Throughout this document, values are a machine-learned model's estimates of what the named functional would produce, not calculations or measurements. Some random noise has been added.

The predicted relaxed work of adhesion for the Nb(110)-on-YB-ended YB2(11-21) (aluminium diboride structure) interface carrying F at a dose of 1.0e15 cm^-2 (remark: this method has passed no lab check, and failed one on pairs that react), using ML-predicted r2SCAN+rVV10, is 1.4 J/m2.
The ML-predicted r2SCAN result for the interfacial work of separation (both surfaces relaxed, impurity retained by the one that binds it more strongly) of a layer of Al3Sc(111) on a substrate of anti-CdI2-type Ta2C(01-11) with 2.3e14 Al atoms per square centimetre sandwiched between them (remark: not checked against measurements) is 2.48 J/m2.
In this work, the neutral binding energy (referenced to the two isolated neutral defects, positive if pairing is favoured) for As on the O sublattice immediately neighbouring a single Sn atom replacing Ce in CeO2 at the ML-predicted HSE06 level is 3.3 eV.
The ML-predicted HSE06 functional places the defect-pair binding energy (all species neutral, positive for attraction) for a complex of the Hf interstitial and an interstitial Cu atom at nearest-neighbour separation in rutile GeO2 at -0.1 eV.
ML-predicted r2SCAN | substitutional Sn at the junction of Lu3Si5 (AlB2 type with ordered vacancies) and Si(111) (remark: an idealized interface) | dopant segregation energy | -0.37 eV
Within the ML-predicted r2SCAN approximation, the relaxed work of adhesion for TiN(001) on corundum-type Al2O3(0001) with H at 4.1 atoms per nm² where the two meet (remark: not checked against measurements) takes the value 0.1 J/m².
